Surrogate-model predictions

crystal, functional, remark, work of separation [J/m²]
V (110) grown on Sr3As4 (010), estimated r2SCAN+rVV10, this method failed a lab check: work of separation, 2.75
Sn (100)/VSi2 (0001) interface, estimated r2SCAN+rVV10, "this method has passed no lab check, and failed one on pairs that react", 1.67